Neural-network predictions for known or invented materials (not calculations).

- Bi2GeTe4(0001) slab in R-3m: ML-r2SCAN+D4 ionization potential 5.31 eV